Estimates for ideal, clean interfaces

According to estimated r2SCAN+rVV10, the BaMgF4 (010)/PbS (110) interface has a work of interfacial separation of 0.6 J/m^2.